Approximate values: calculated results with some random noise added.

The predicted segregation energy E$_{seg}$ from the bulk for Se_Si at the a-Ti$_{0.50}$Si$_{0.50}$/Si contact (sample 2, plane 1, site 1, neighbours: 3 Ti, 3 Si), using approximate r2SCAN (VASP, relaxed), is about -2.19 eV.
Next is a-Co$_{0.50}$Si$_{0.50}$/Si contact sample #1 with Si-site As in the film (site #2, neighbors 4 × Co, 2 × Si), where approximate HSE06 (Ansatz, unrelaxed, k points: 2) puts the segregation energy E$_{seg}$ from the bulk at -0.2 eV.
The approximate HSE06 with spin–orbit coupling functional places the segregation energy E$_{seg}$ from the bulk for wide sample 6 of the Si/amorphous Ti$_{0.50}$Si$_{0.50}$ interface with Sb in place of Si at site 5 of layer 1 (surrounded by 1 Ti and 4 Si) at about -0.44 eV.
Turning to sulfur incorporated in the film on the Si site surrounded by 6 Ti and 2 Si atoms (site 5) in wide sample 4 of silicon contacted with amorphous Ti$_{0.50}$Si$_{0.50}$, the approximate r2SCAN (VASP, relaxed) segregation energy E$_{seg}$ from the bulk amounts to -2.6 eV.
Using approximate r2SCAN (VASP, relaxed, k points: 4), we find that the segregation energy E$_{seg}$ from the bulk for Ga for Ge in plane 5 (site 3, with 1 Ge and 3 Si as neighbours) at a contact of amorphous Ti0.50(Si,Ge)0.50 on Si0.5Ge0.5, sample 13 is about -0.3 eV.
Modelling wide sample 4 of the Si/amorphous Ti$_{0.50}$Si$_{0.50}$ interface with P in place of Si at site 6 of layer 1 (surrounded by 4 Ti and 3 Si) with approximate HSE06 with spin–orbit coupling, one finds that the segregation energy E$_{seg}$ from the bulk is about -1.09 eV.
The approximate r2SCAN (VASP, relaxed, force limit: 0.01, spin orbit: False) segregation energy E$_{seg}$ from the bulk for In for Si in plane 3 (site 1, with 2 Ge and 2 Si as neighbours) at a contact of amorphous Ti0.50(Si,Ge)0.50 on Si0.5Ge0.5, wide sample 1 is about -0.1 eV.
The table lists the approximate r2SCAN (VASP, relaxed) segregation energy E$_{seg}$ from the bulk for indium incorporated interstitially in an amorphous Ti$_{0.50}$Si$_{0.50}$ film contacting Si (site 1 of sample 10, with 2 titanium and 8 silicon neighbors) as -0.8 eV.
The approximate r2SCAN (Ansatz, unrelaxed, k points: 4) functional places the segregation energy E$_{seg}$ from the bulk for substitutional B on Si site 2 of plane 2, with 4 Si nearest neighbors, in sample 10 of an amorphous Ti$_{0.50}$Si$_{0.50}$ contact to Si at -0.57 eV.
With exchange and correlation described by approximate r2SCAN (Ansatz, on VASP's structure), the segregation energy E$_{seg}$ from the bulk for As for Ge in plane 3 (site 1, with 4 Ge as neighbours) at a contact of amorphous Ti0.50Ge0.50 on Ge, sample 2 is -0.6 eV.
Property: segregation energy E$_{seg}$ from the bulk; system: antimony substituted for germanium on the film side of the interface between amorphous Ti$_{0.33}$(Si,Ge)0.67 and the Si$_{0.5}$Ge$_{0.5}$ substrate (sample 2, site 1, surrounded by 1 Ti and 4 Ge); approximate HSE06 with spin–orbit coupling value: about -1.0 eV.
